Machine-learning estimates, not calculations

At the ML-predicted r2SCAN+rVV10 level, the SiO$_{2}$ (101) (I$\bar{4}$2d)/orthorhombic AlTaO$_{4}$ (010) interface shows an ideal work of separation of 2.56 J m⁻².
According to ML-predicted r2SCAN+rVV10, the bcc Cs (100)/cubic SrMg (100) interface has an ideal work of separation of 0.51 J m⁻².
According to ML-predicted r2SCAN+rVV10, the orthorhombic CaZrO$_{3}$ (001)/mullite-type Bi$_{2}$Al$_{4}$O$_{9}$ (010) interface has an ideal work of separation of 0.49 J m⁻².
According to ML-predicted r2SCAN+rVV10, the cubic LaRu$_{2}$ (110)/orthorhombic ZrSi (010) interface has an ideal work of separation of 3.5 J m⁻².
According to ML-predicted r2SCAN+rVV10, the cubic Ir (110)/hexagonal LiO (11$\bar{2}$0) interface (remark: this method failed a lab check: work of separation) has an ideal work of separation of 3.77 J m⁻².
According to ML-predicted r2SCAN+rVV10, R-3c Ni3C(11-23) on Fm-3m HfN(100) has an ideal work of separation of 3.19 J m⁻².
According to ML-predicted r2SCAN+rVV10, the hexagonal Nb$_{5}$N$_{6}$ (10$\bar{1}$0)/kesterite Cu$_{2}$ZnSnS$_{4}$ (100) interface (remark: this method failed a lab check: work of separation) has an ideal work of separation of 2.12 J m⁻².
At the ML-predicted r2SCAN+rVV10 level, the rhombohedral Sb (0001)/trigonal BaMg$_{2}$Bi$_{2}$ (0001) interface (remark: this method failed a lab check: work of separation) shows an ideal work of separation of 0.39 J m⁻².
According to ML-predicted r2SCAN+rVV10, the orthorhombic V$_{6}$Si$_{5}$ (010)/CsCl-type YbIn (100) interface has an ideal work of separation of 2.6 J m⁻².
According to ML-predicted r2SCAN+rVV10, Pb(111) on TiSi(110) (FeB structure) (remark: this method has passed no lab check, and failed one on pairs that react) has an ideal work of separation of 1.31 J m⁻².
At the ML-predicted r2SCAN+rVV10 level, a Ce (111)/Ta-ended ε-Fe2N-structured Ta$_{2}$N (10$\bar{1}$1) stack (remark: this method has passed no lab check, and failed one on pairs that react) shows an ideal work of separation of 3.76 J m⁻².
According to ML-predicted r2SCAN+rVV10, F-43m LiZnN(110) on P-3m1 ThCu2P2(0001) has an ideal work of separation of 1.32 J m⁻².
At the ML-predicted r2SCAN+rVV10 level, the L12 VRh$_{3}$ (110)/hexagonal NbN (10$\bar{1}$1) interface shows an ideal work of separation of 4.87 J m⁻².
According to ML-predicted r2SCAN+rVV10, the cubic Yb (100)/α-MoGe$_{2}$ (101) interface has an ideal work of separation of 2.56 J m⁻².
According to ML-predicted r2SCAN+rVV10, the cubic LaSe (100)/tetragonal Ni$_{3}$P (110) interface has an ideal work of separation of 2 J m⁻².
According to ML-predicted r2SCAN+rVV10, a Li (110)/M′-fergusonite-structured YTaO$_{4}$ (010) stack (remark: this method failed a lab check: a work of adhesion's change between two substrates) has an ideal work of separation of 1.18 J m⁻².
According to ML-predicted r2SCAN+rVV10, an Y (0001)/orthorhombic perovskite-structured YAlO$_{3}$ (001) stack (remark: this method failed a lab check: a work of adhesion's change between two substrates) has an ideal work of separation of 2.1 J m⁻².
According to ML-predicted r2SCAN+rVV10, the cubic YP (100)/bcc Ta (111) interface has an ideal work of separation of 2.55 J m⁻².
According to ML-predicted r2SCAN+rVV10, the rhombohedral LaCuO$_{2}$ (11$\bar{2}$0)/rhombohedral RbSmO$_{2}$ (0001) interface has an ideal work of separation of 0.34 J m⁻².
At the ML-predicted r2SCAN+rVV10 level, the cubic PtAl (100)/tetragonal Ti$_{5}$Si$_{4}$ (101) interface shows an ideal work of separation of 3.07 J m⁻².
According to ML-predicted r2SCAN+rVV10, the fcc Al (100)/hexagonal LaSeF (10$\bar{1}$2) interface (remark: this method failed a lab check: work of separation) has an ideal work of separation of 0.84 J m⁻².
At the ML-predicted r2SCAN+rVV10 level, the tetragonal CdZnTe$_{2}$ (100) [zincblende (110)]/rhombohedral RbTbS$_{2}$ (10$\bar{1}$4) interface shows an ideal work of separation of 0.4 J m⁻².
At the ML-predicted r2SCAN+rVV10 level, the cubic PdCu$_{3}$ (111)/rhombohedral LaAlO$_{3}$ (10$\bar{1}$1) interface (remark: this method failed a lab check: work of separation) shows an ideal work of separation of 1.08 J m⁻².
At the ML-predicted r2SCAN+rVV10 level, the tetragonal MnPd (110)/fcc Cu (100) interface shows an ideal work of separation of 3.02 J m⁻².
According to ML-predicted r2SCAN+rVV10, the fcc Rh (111)/cubic NaF (100) interface (remark: this method failed a lab check: work of separation) has an ideal work of separation of 0.41 J m⁻².
At the ML-predicted r2SCAN+rVV10 level, the hexagonal YB$_{2}$ (11$\bar{2}$0)/orthorhombic RuP$_{2}$ (101) interface (remark: this method failed a lab check: work of separation) shows an ideal work of separation of 3.06 J m⁻².
At the ML-predicted r2SCAN+rVV10 level, Fd-3m HfW2(111) on Pm-3m LuMg(110) shows an ideal work of separation of 3.84 J m⁻².
At the ML-predicted r2SCAN+rVV10 level, P3121 GaPO4(10-10) on Pbcn MgNb2O6(100) shows an ideal work of separation of 0.63 J m⁻².
According to ML-predicted r2SCAN+rVV10, the cubic AcH$_{2}$ (110)/cubic TmMg (100) interface has an ideal work of separation of 1.57 J m⁻².
According to ML-predicted r2SCAN+rVV10, Pnma PtSi(100) on Pm-3m SrTl(100) has an ideal work of separation of 2.39 J m⁻².
According to ML-predicted r2SCAN+rVV10, an AgMg (110)/wurtzite-structured BeO (11$\bar{2}$0) stack (remark: this method failed a lab check: a work of adhesion's change between two substrates) has an ideal work of separation of 0.53 J m⁻².
At the ML-predicted r2SCAN+rVV10 level, the tetragonal TiAl$_{3}$ (001)/rhombohedral PrAlO$_{3}$ (01$\bar{1}$2) interface (remark: this method failed a lab check: work of separation) shows an ideal work of separation of 1.74 J m⁻².